Formula & Symmetry & System & Method & Result \\
\hline
CaSSi & #62 & (001)-oriented surface & an ML model of the study of adsorption in HSE06 (starting from r2SCAN's structures) & HSE06-calculated hydrogen adsorption energy ΔE_H 0.26 eV \\
Sn2Cr5Te2 & #64 & (100)-oriented surface & an ML model of the study of adsorption in HSE06 (starting from r2SCAN's structures) & E_ads of OH (HSE06) -0.03 eV \\
Be2Cu2IrPtSe8 & Imma & (011) surface & ML-r²SCAN & E_ads of NH3 (r2SCAN) -1.35 eV \\
TiLaN2 & #59 & (010)-oriented surface & ML-RPBE & RPBE adsorption energy of CH3 0.19 eV \\
PtPd2Ba2 & #71 & (051)-oriented surface & ML-r²SCAN & r²SCAN ΔE_ads(H) -0.63 eV \\
ZrCuFrSe3 & #62 & (100)-oriented surface & an ML model of the study of adsorption in HSE06 (starting from r2SCAN+rVV10's structures) & E_ads of CO (HSE06) -0.22 eV \\
AuIrV5MnLa2 & #216 & (110)-oriented surface & an ML model of the study of adsorption in HSE06+D4 (starting from r2SCAN+rVV10's structures) & adsorption energy E_ads of CO calculated using HSE06 with the D4 dispersion correction -2.94 eV \\
yttrium monoiodide & #166 & (0001)-oriented surface & ML-RPBE & RPBE adsorption energy of OH -0.70 eV \\